## tetragonal B₉O₄Rh (I4/mmm)
ML-r2SCAN results
low-frequency dielectric constant: 8.9